Machine-learning estimates, not calculations

## monoclinic HfO2, Te_O-Na_i pair
estimated HSE06 results
Fermi-level-dependent binding energy at the host's own trapped hole's level: -1.66 eV

## 4H-SiC, substitutional arsenic on the silicon sublattice next to a Be_C substitution
surrogate HSE06 results
pair binding energy for a Fermi level at the valence band's top: 0.79 eV

## Si, interstitial Cl atom, q = -1, diamond-cubic
ML-estimated r2SCAN results
migration energy: 1.15 eV